Learned estimates of DFT results for known or invented materials (not first-principles results).

We ran ML-r²SCAN with hybrid band edges on the single-layer MoS2/a-Zr0.6Nd0.4O1.8 interface (remark: a learned potential made the glass; this method failed a lab check; 4f levels left out) and found that its conduction band offset (CBO, barrier for electrons) is 2.96 eV. When the single-layer MoS2/a-In0.7Lu0.3O0.91N0.39 interface is calculated with ML-r²SCAN with hybrid band edges (remark: a learned potential made the glass; this method failed a lab check), the conduction band offset (CBO, barrier for electrons) is 0.09 eV. When the single-layer MoTe2/a-Ti0.8Ta0.2O2.1 interface is calculated with ML-r²SCAN with hybrid band edges (remark: a learned potential made the glass; this method failed a lab check), the conduction band offset (CBO, barrier for electrons) is -0.03 eV. When the GaN/a-La0.9Y0.1O1.5 interface is calculated with ML-r²SCAN with hybrid band edges (remark: a learned potential made the glass; this method failed a lab check), the conduction band offset (CBO, barrier for electrons) is 1.67 eV. We ran ML-r²SCAN with hybrid band edges on the single-layer WSe2/a-Al0.6Nb0.4O1.9 interface (remark: a learned potential made the glass; this method failed a lab check) and found that its conduction band offset (CBO, barrier for electrons) is 0.25 eV. When the InP/a-Si2Tm2O7 interface is calculated with ML-r²SCAN with hybrid band edges (remark: a learned potential made the glass; this method failed a lab check; 4f levels left out), the conduction band offset (CBO, barrier for electrons) is 3.35 eV. When amorphous Sr0.7Zr0.3O1.3 on 4H-SiC is calculated with ML-r²SCAN with hybrid band edges (remark: a learned potential made the glass; this method failed a lab check), the conduction band offset (CBO, barrier for electrons) is -0.22 eV. We ran ML-r²SCAN with hybrid band edges on amorphous TbNbO4 on 4H-SiC (remark: a learned potential made the glass; this method failed a lab check; 4f levels left out) and found that its conduction band offset (CBO, barrier for electrons) is -0.24 eV. We ran ML-r²SCAN with hybrid band edges on amorphous Y0.8Si0.2O1.16N0.29 on Si (remark: a learned potential made the glass; this method failed a lab check) and found that its conduction band offset (CBO, barrier for electrons) is 1.64 eV. We ran ML-r²SCAN with hybrid band edges on the GaN/a-Sc0.8Ta0.2O1.7 interface (remark: a learned potential made the glass; this method failed a lab check) and found that its conduction band offset (CBO, barrier for electrons) is 1.67 eV. We ran ML-r²SCAN with hybrid band edges on the SiGe/a-Y0.9Ta0.1O1.6 interface (remark: a learned potential made the glass; this method failed a lab check) and found that its conduction band offset (CBO, barrier for electrons) is 1.98 eV. When the 4H-SiC/a-Y0.7Hf0.3OP0.43 interface is calculated with ML-r²SCAN with hybrid band edges (remark: a learned potential made the glass; this method failed a lab check), the conduction band offset (CBO, barrier for electrons) is -0.08 eV. We ran ML-r²SCAN with hybrid band edges on amorphous Be0.6Ti0.4O1.4 on 4H-SiC (remark: a learned potential made the glass; this method failed a lab check) and found that its conduction band offset (CBO, barrier for electrons) is -0.03 eV. We ran ML-r²SCAN with hybrid band edges on the GaN/a-P0.9Sc0.1N1.6 interface (remark: a learned potential made the glass; this method failed a lab check) and found that its conduction band offset (CBO, barrier for electrons) is 2.44 eV. We ran ML-r²SCAN with hybrid band edges on the InGaAs2/a-Hf0.8Sc0.2O1.9 interface (remark: a learned potential made the glass; this method failed a lab check) and found that its conduction band offset (CBO, barrier for electrons) is 2.88 eV. We ran ML-r²SCAN with hybrid band edges on the GaN/a-Hf2Sm2O7 interface (remark: a learned potential made the glass; this method failed a lab check; 4f levels left out) and found that its conduction band offset (CBO, barrier for electrons) is 1.65 eV. We ran ML-r²SCAN with hybrid band edges on the 4H-SiC/a-Ge0.7Ga0.3O1.59N0.18 interface (remark: a learned potential made the glass; this method failed a lab check) and found that its conduction band offset (CBO, barrier for electrons) is -0.41 eV. We ran ML-r²SCAN with hybrid band edges on the GaN/a-Sn0.5Zr0.5O1.71N0.19 interface (remark: a learned potential made the glass; this method failed a lab check) and found that its conduction band offset (CBO, barrier for electrons) is -0.02 eV. When the single-layer MoS2/a-La0.9Sr0.1O1.9 interface is calculated with ML-r²SCAN with hybrid band edges (remark: a learned potential made the glass; this method failed a lab check), the conduction band offset (CBO, barrier for electrons) is 3.76 eV. When the single-layer WSe2/a-Hf2Nb2O9 interface is calculated with ML-r²SCAN with hybrid band edges (remark: a learned potential made the glass; this method failed a lab check), the conduction band offset (CBO, barrier for electrons) is 0.14 eV. We ran ML-r²SCAN with hybrid band edges on the single-layer WS2/a-Ge0.9Si0.1O1.45N0.36 interface (remark: a learned potential made the glass; this method failed a lab check) and found that its conduction band offset (CBO, barrier for electrons) is 0.35 eV. When the single-layer MoS2/a-La0.6Al0.4O1.5 interface is calculated with ML-r²SCAN with hybrid band edges (remark: a learned potential made the glass; this method failed a lab check), the conduction band offset (CBO, barrier for electrons) is 3.54 eV. We ran ML-r²SCAN with hybrid band edges on the Si/a-Al0.8Ti0.2O1.6 interface (remark: a learned potential made the glass; this method failed a lab check) and found that its conduction band offset (CBO, barrier for electrons) is 0.95 eV. We ran ML-r²SCAN with hybrid band edges on amorphous Hf2Y2O7 on monolayer WSe2 (remark: a learned potential made the glass; this method failed a lab check) and found that its conduction band offset (CBO, barrier for electrons) is 2.30 eV. We ran ML-r²SCAN with hybrid band edges on the GaN/a-Co0.7Ti0.3O1.65 interface (remark: a learned potential made the glass; this method failed a lab check) and found that its conduction band offset (CBO, barrier for electrons) is 0.86 eV. When amorphous Ho2O3 on GaN is calculated with ML-r²SCAN with hybrid band edges (remark: a learned potential made the glass; this method failed a lab check; 4f levels left out), the conduction band offset (CBO, barrier for electrons) is 1.23 eV. We ran ML-r²SCAN with hybrid band edges on the InSb/a-Ti0.6Y0.4Te1.31N0.33 interface (remark: a learned potential made the glass; this method failed a lab check) and found that its conduction band offset (CBO, barrier for electrons) is 1.87 eV. When the InSb/a-Zr0.8Be0.2O1.8 interface is calculated with ML-r²SCAN with hybrid band edges (remark: a learned potential made the glass; this method failed a lab check), the conduction band offset (CBO, barrier for electrons) is 2.85 eV. When the 4H-SiC/a-Al0.8Nd0.2O0.91N0.39 interface is calculated with ML-r²SCAN with hybrid band edges (remark: a learned potential made the glass; this method failed a lab check; 4f levels left out), the conduction band offset (CBO, barrier for electrons) is 0.58 eV. We ran ML-r²SCAN with hybrid band edges on the GaN/a-Ti0.9Tb0.1O1.95 interface (remark: a learned potential made the glass; this method failed a lab check; 4f levels left out) and found that its conduction band offset (CBO, barrier for electrons) is 0.66 eV. We ran ML-r²SCAN with hybrid band edges on the GaN/a-Ta0.6Ti0.4O2.3 interface (remark: a learned potential made the glass; this method failed a lab check) and found that its conduction band offset (CBO, barrier for electrons) is 0.97 eV. When the 4H-SiC/a-PNbO5 interface is calculated with ML-r²SCAN with hybrid band edges (remark: a learned potential made the glass; this method failed a lab check), the conduction band offset (CBO, barrier for electrons) is 0.92 eV.